Estimated by a model fitted to DFT

Within ML-predicted r2SCAN+rVV10, Pm-3m PrMg(100) on P6/mmm NdGa2(10-12) is found to have an interfacial work of separation of 2.32 J m-2. Within ML-predicted r2SCAN+rVV10, a film of iridium trifluoride (101̄4) on lead selenide (110) is found to have an interfacial work of separation of 1.83 J m-2. a film of diiron boride (101) on bismuth selenide (0001) was studied in ML-predicted r2SCAN+rVV10 (remark: this method failed a lab check: work of separation), where its interfacial work of separation equals 1.15 J m-2. Within ML-predicted r2SCAN+rVV10, Pm-3m VTc(110) on Fd-3m La2Sn2O7(100) (remark: this method failed a lab check: work of separation) is found to have an interfacial work of separation of 1.91 J m-2. Within ML-predicted r2SCAN+rVV10, a film of YPd₃(100) on Cu₂HgSiTe₄(001) (remark: this method failed a lab check: work of separation) is found to have an interfacial work of separation of 1.73 J m-2. Within ML-predicted r2SCAN+rVV10, a film of hexagonal niobium nitride (101̄1) on FeNi₃(110) is found to have an interfacial work of separation of 3.92 J m-2. Imm2 Cu2GeTe3(010) on I4/mmm Na2HgO2(110) was studied in ML-predicted r2SCAN+rVV10 (remark: this method failed a lab check: work of separation), where its interfacial work of separation equals 0.39 J m-2. a film of cobalt disilicide (110) on scandium dodecaboride (100) was studied in ML-predicted r2SCAN+rVV10, where its interfacial work of separation equals 3.18 J m-2. Within ML-predicted r2SCAN+rVV10, a film of Ru₄Si₃(001) on RbTmO₂(101̄1) (remark: this method failed a lab check: work of separation) is found to have an interfacial work of separation of 0.84 J m-2. Im-3m W(110) on Cmcm HfTe5(010) was studied in ML-predicted r2SCAN+rVV10, where its interfacial work of separation equals 1.56 J m-2. the calcium(111)/FeB-structured zirconium monosilicide (210) interface was studied in ML-predicted r2SCAN+rVV10 (remark: this method has passed no lab check, and failed one on pairs that react), where its interfacial work of separation equals 1.8 J m-2. a film of scandium arsenide (100) on zinc aluminum selenide (001) was studied in ML-predicted r2SCAN+rVV10 (remark: this method failed a lab check: work of separation), where its interfacial work of separation equals 1.17 J m-2. Within ML-predicted r2SCAN+rVV10, a film of molybdenum diboride (101̄1) on bismuth trifluoride (100) (remark: this method failed a lab check: work of separation) is found to have an interfacial work of separation of 1.76 J m-2. a film of tantalum monoboride (001) on zirconium diboride (101̄1) was studied in ML-predicted r2SCAN+rVV10, where its interfacial work of separation equals 7.14 J m-2. Within ML-predicted r2SCAN+rVV10, a film of RbHgF₃(110) on KNdTe₂(101̄4) is found to have an interfacial work of separation of 1.12 J m-2. Within ML-predicted r2SCAN+rVV10, a film of LaRh₂(111) on nickel nitride (0001) is found to have an interfacial work of separation of 3.39 J m-2. a film of discandium carbide (011̄1) on sodium fluoride (100) was studied in ML-predicted r2SCAN+rVV10 (remark: this method failed a lab check: work of separation), where its interfacial work of separation equals 0.97 J m-2. Within ML-predicted r2SCAN+rVV10, Pnnm CrB4(001) on R-3m B13C2(0001) is found to have an interfacial work of separation of 4.27 J m-2. Fm-3m VN(100) on P2/c ScTaO4(110) was studied in ML-predicted r2SCAN+rVV10 (remark: this method failed a lab check: work of separation), where its interfacial work of separation equals 1.31 J m-2. Within ML-predicted r2SCAN+rVV10, P-6m2 MoP(10-10) on F-43m BAs(100) (remark: this method failed a lab check: work of separation) is found to have an interfacial work of separation of 2.05 J m-2. I4/m Nb5Te4(110) on Fm-3m CoSi2(110) was studied in ML-predicted r2SCAN+rVV10, where its interfacial work of separation equals 1.58 J m-2. Within ML-predicted r2SCAN+rVV10, F-43m BeTe(100) on Fm-3m Ar(100) is found to have an interfacial work of separation of 0.14 J m-2. a film of ceria(111) on bismuth triiodide (0001) was studied in ML-predicted r2SCAN+rVV10, where its interfacial work of separation equals 0.28 J m-2. a film of lead(100) on titanium diantimonide (101) was studied in ML-predicted r2SCAN+rVV10, where its interfacial work of separation equals 1.02 J m-2. Within ML-predicted r2SCAN+rVV10, a film of niobium(111) on Sr₄P₂O(101) (remark: this method failed a lab check: work of separation) is found to have an interfacial work of separation of 1.72 J m-2. the rhenium(0001)/TiO2-terminated cubic perovskite-structured barium titanate (001) interface was studied in ML-predicted r2SCAN+rVV10 (remark: this method failed a lab check: a work of adhesion's change between two substrates), where its interfacial work of separation equals 2.15 J m-2. a film of CuAu(001) on RbErS₂(101̄4) was studied in ML-predicted r2SCAN+rVV10 (remark: this method failed a lab check: work of separation), where its interfacial work of separation equals 1.26 J m-2. P6/mmm YCu5(0001) on C2/m Pt3Si(11-1) was studied in ML-predicted r2SCAN+rVV10, where its interfacial work of separation equals 3.87 J m-2. a film of dinickel silicide (101) on pentatitanium trisilicide (101̄1) was studied in ML-predicted r2SCAN+rVV10, where its interfacial work of separation equals 4.21 J m-2. a film of rhodium monotelluride (101̄0) on copper dialuminide (211) was studied in ML-predicted r2SCAN+rVV10, where its interfacial work of separation equals 1.84 J m-2. a film of protactinium(110) on molybdenum mononitride (112̄0) was studied in ML-predicted r2SCAN+rVV10, where its interfacial work of separation equals 4.88 J m-2. a film of copper dialuminide (110) on yttrium tetraboride (110) was studied in ML-predicted r2SCAN+rVV10, where its interfacial work of separation equals 2.83 J m-2.